ML estimates for materials that may not exist (not calculations)

Crystal  Functional  Schottky barrier to the conduction band [eV]
Pt3Sn(111) on CaF2(110) (fluorite structure)  ML-r2SCAN+rVV10 with HSE06 band edges  4.9
film of Pt (001) on KBr (001) (rock salt type)  ML-r2SCAN+rVV10 with HSE06 band edges  2.7
film of Cr (110) on Si3N4 (0001) (α-silicon nitride structure)  ML-r2SCAN+rVV10 with HSE06 band edges  3.7
film of Tl (0001) on ThO2 (110) (fluorite type)  ML-r2SCAN+rVV10 with HSE06 band edges  3.0